Estimated by a model fitted to DFT

crystal	space group	case	method	remark	result
anatase (titanium dioxide)	-	Cr–vacancy complex (Cr_i–V_Ti)	surrogate HSE06	shallow levels aren't counted	transition level (0/2+) below Ec 1.99 eV
polar orthorhombic hafnium oxide	Pca2_1	Sr–Lu complex (Sr_Hf–Lu_Hf)	ML-predicted HSE06	shallow levels aren't counted	donor level (0/+) below Ec 5.5 eV
monoclinic gallium oxide	-	F–F complex (F_i–F_O)	ML-predicted HSE06	shallow levels aren't counted	double donor level (+/2+) below Ec 3.92 eV
2H-tungsten diselenide	P6_3/mmc	Cl–C complex (Cl_Se–C_W)	ML-HSE06	shallow levels aren't counted	donor level (0/+) below Ec 1.43 eV
4H-silicon carbide	-	N–Al complex (N_i–Al_Si)	ML-HSE06	shallow levels aren't counted	double acceptor level (2-/-) below Ec 0.49 eV
beta-Si3N4	P63/m	Zn on Si's site next to interstitial Li	ML-estimated HSE06	shallow levels aren't counted	acceptor level (-/0) below Ec 5.02 eV
cubic scandium oxide	Ia-3	Cu–Ta complex (Cu_i–Ta_Sc)	ML-predicted HSE06	shallow levels aren't counted	acceptor level (-/0) below Ec 0.72 eV
wurtzite aluminum nitride	-	Cr–Cd complex (Cr_i–Cd_Al)	ML-predicted HSE06	shallow levels aren't counted	acceptor level (-/0) below Ec 1.14 eV
monoclinic zirconia	P2_1/c	W–Ca complex (W_Zr–Ca_Zr)	ML-predicted HSE06	shallow levels aren't counted	double acceptor level (2-/-) below Ec 1.24 eV
alpha-quartz SiO2	P3221	Al on Si's site next to a vacancy of Si	ML-HSE06	shallow levels aren't counted	transition level (5-/4-) below Ec 1.51 eV
sapphire (alumina)	-	Cu–vacancy complex (Cu_i–V_O)	ML-HSE06	shallow levels aren't counted	transition level (3-/-) below Ec 0.09 eV
cubic yttrium oxide	Ia-3	vacancy–Sr complex (V_O–Sr_Y)	ML-estimated HSE06	shallow levels aren't counted	donor level (0/+) below Ec 2.23 eV
wurtzite GaN	P63mc	In on Ga's site next to a vacancy of Ga	estimated HSE06	shallow levels aren't counted	triple acceptor level (3-/2-) below Ec 0.95 eV
fluorite ceria	-	H–Al complex (H_i–Al_Ce)	ML-estimated HSE06	shallow levels aren't counted	transition level (0/2+) below Ec 2.78 eV